Estimates for ideal, clean interfaces

trigonal hafnium ditelluride (0001) deposited on rhombohedral RbNdS₂ (10-14) / ML-r2SCAN+rVV10 (remark: this method failed a lab check: work of separation) / work of separation: 0.32 J/m²
cubic aluminum phosphide (110) deposited on Nowotny–Juza lithium zinc phosphide (110) / ML-r2SCAN+rVV10 / work of separation: 1.84 J/m²
orthorhombic YGe (111) deposited on trigonal calcium magnesium nitride (0001) / ML-r2SCAN+rVV10 (remark: this method failed a lab check: work of separation) / work of separation: 0.99 J/m²
cubic YbHg (110) deposited on cubic cesium auride (110) / ML-r2SCAN+rVV10 (remark: this method failed a lab check: work of separation) / work of separation: 1.08 J/m²
cubic tetrairon nitride (110) deposited on zircon-type hafnium silicate (101) / ML-r2SCAN+rVV10 (remark: this method failed a lab check: work of separation) / work of separation: 2.27 J/m²
Fm-3m Ag(110) on C2/m TaAs2(20-1) / ML-r2SCAN+rVV10 / work of separation: 1.79 J/m²
Pm-3m HoMg(100) on P63/mmc Re(10-11) / ML-r2SCAN+rVV10 / work of separation: 3.72 J/m²
hexagonal titanium (10-10) deposited on cubic zirconium carbide (100) / ML-r2SCAN+rVV10 / work of separation: 3.21 J/m²
hexagonal LaCu₂ (0001) deposited on hexagonal thulium (0001) / ML-r2SCAN+rVV10 / work of separation: 3.05 J/m²
B2 TmTl (111) deposited on cubic silicon (111) / ML-r2SCAN+rVV10 (remark: this method failed a lab check: work of separation) / work of separation: 2.52 J/m²
orthorhombic molybdenum digermanide (101) deposited on orthorhombic barium iodide (101) / ML-r2SCAN+rVV10 (remark: this method failed a lab check: work of separation) / work of separation: 0.7 J/m²
orthorhombic Y₄C₅ (110) deposited on hexagonal Pd₂Ge (10-10) / ML-r2SCAN+rVV10 / work of separation: 2.78 J/m²
α-V₃S (110) deposited on cubic Laves phase YPt₂ (110) / ML-r2SCAN+rVV10 / work of separation: 3.04 J/m²
413 MAX phase AlTi₄N₃ (0001) deposited on orthorhombic magnesium silicon nitride (010) / ML-r2SCAN+rVV10 (remark: this method failed a lab check: work of separation) / work of separation: 3.02 J/m²
tetragonal PdHg (101) deposited on hexagonal YCu₅ (0001) / ML-r2SCAN+rVV10 / work of separation: 3 J/m²
rhombohedral cuprous ferrite (01-12) deposited on cubic lead titanate (100) / ML-r2SCAN+rVV10 / work of separation: 0.97 J/m²
cubic YMg (110) deposited on cubic iron (100) / ML-r2SCAN+rVV10 / work of separation: 3.14 J/m²
Pm-3n Nb3Au(100) on P42/nmc HfO2(001) / ML-r2SCAN+rVV10 (remark: this method failed a lab check: work of separation) / work of separation: 2.26 J/m²
rhombohedral cesium oxide (0001) deposited on cubic boron nitride (110) / ML-r2SCAN+rVV10 / work of separation: 0.65 J/m²
tetragonal HfSiS (001) deposited on tetragonal silver aluminum selenide (101) / ML-r2SCAN+rVV10 (remark: this method failed a lab check: work of separation) / work of separation: 0.3 J/m²
NaCl-type indium monotelluride (110) deposited on hexagonal tungsten mononitride (10-10) / ML-r2SCAN+rVV10 / work of separation: 0.63 J/m²
Pm-3m BaMoO3(110) on I41/amd ScVO4(101) / ML-r2SCAN+rVV10 (remark: this method failed a lab check: work of separation) / work of separation: 1.37 J/m²
nickel (001) on β-silicon nitride-structured silicon nitride (0001) / ML-r2SCAN+rVV10 (remark: this method failed its lab check) / work of separation: 2.85 J/m²
L12 ThRh₃ (110) deposited on rhombohedral barium hexafluoronickelate(IV) (11-20) / ML-r2SCAN+rVV10 (remark: this method failed a lab check: work of separation) / work of separation: 3.64 J/m²
orthorhombic copper diselenide (001) deposited on cubic lithium telluride (111) / ML-r2SCAN+rVV10 (remark: this method failed a lab check: work of separation) / work of separation: 0.39 J/m²
hexagonal molybdenum mononitride (11-20) deposited on Cu3Au-type NbIr₃ (111) / ML-r2SCAN+rVV10 / work of separation: 4.47 J/m²
cubic scandium nitride (100) deposited on trirutile-type magnesium tantalate (100) / ML-r2SCAN+rVV10 / work of separation: 0.75 J/m²
cubic ZrRh₃ (110) deposited on cubic SrN₂O₆ (110) / ML-r2SCAN+rVV10 (remark: this method failed a lab check: work of separation) / work of separation: 2.14 J/m²
Fd-3m ZrW2(100) on C2/c Cu6Sn5(001) / ML-r2SCAN+rVV10 / work of separation: 3.89 J/m²
tantalum (110) on pentamolybdenum trisilicide (101) / ML-r2SCAN+rVV10 (remark: this method has passed no lab check, and failed one on pairs that react) / work of separation: 4.76 J/m²
orthorhombic tin monosulfide (100) deposited on cubic carbon (110) / ML-r2SCAN+rVV10 / work of separation: 1.23 J/m²
cobalt (0001) on platinum silicide (210) / ML-r2SCAN+rVV10 (remark: this method has passed no lab check, and failed one on pairs that react) / work of separation: 2.89 J/m²